We used a machine-learned model to estimate what the named method would give for every value below; these are not calculations or measurements. Some random noise has been added.

Within ML-estimated HSE06, the neutral-state binding energy for monolayer MoS2 with a single Ge atom replacing Mo sitting right next to the S monovacancy comes to 2.47 eV.
At the ML-estimated r2SCAN+rVV10 level, the interfacial work of separation (both surfaces relaxed, impurity retained by the one that binds it more strongly) for Ru(0001) deposited over an amount of F equivalent to 3/4 ML on Sr-ended SrSnO3(010) (orthorhombic perovskite structure) (remark: this method failed a lab check: a work of adhesion's change between two substrates) is 1.2 J/m2.
If you need the interfacial segregation energy (energy at the preferred interface site, taking the semiconductor interior as zero) for the C interstitial at the junction of amorphous Ta0.6Si0.4O2.3 and Si(001) (remark: an idealized interface; a learned potential made the glass), ML-estimated r2SCAN gives about -0.10 eV.
We consider a pair of adjacent defects in fluorite CeO2 comprising an extra Au atom between lattice sites and the O_i defect, for which the ML-estimated HSE06 neutral-pair binding energy is 1.17 eV.
The work of adhesion (energy per area to part the interface into relaxed surfaces, leaving the impurity where the energy is lower) that ML-estimated r2SCAN+rVV10 assigns to the Mo(110)/Co-ended CoSi(111) (FeSi structure) interface after the addition of C at a coverage of 1/4 ML (remark: this method has passed no lab check, and failed one on pairs that react) is about 4.1 J/m2.
The ML-estimated r2SCAN result for the relaxed interfacial work of separation of a layer of Ir(111) on a substrate of quartz-type GeO2(0001) with a sheet density of 3.6e14 B atoms per cm² sandwiched between them (remark: not checked against measurements) is 0.1 J/m².
For reference, the ML-estimated r2SCAN relaxed separation energy per unit area for the Ga(010)/MgF2(100) (rutile structure) stack with an amount of B equivalent to 0.91 ML between the layers (remark: not checked against measurements) is about 0.2 J/m2.
For the 1NN complex of Si on the O sublattice with a single P atom replacing La in rhombohedral LaAlO3 (remark: all defects neutral), ML-estimated HSE06 gives the binding energy as 5.7 eV.
The ML-estimated r2SCAN functional places the relaxed work of separation (cost per unit area of detaching the film, with the impurity on the more favourable face) for Nb(110) bonded to anti-CdI2-type Ta2C(0001) with 0.64 ML of Cl in between (remark: not checked against measurements) at 0.5 J/m².
At the ML-estimated HSE06 level, the defect binding energy (pair and separate parts all uncharged, positive means bound) for the nearest-neighbour pair of substitutional Mn on the Si site and the Sc_i defect in SiGe (F-43m) is about 2.33 eV.
For reference, the ML-estimated HSE06 defect binding energy (pair and separate parts all uncharged, positive means bound) for a defect pair in La2O3 (P-3m1) with the Mo_i defect next to C on the O sublattice is 4.8 eV.
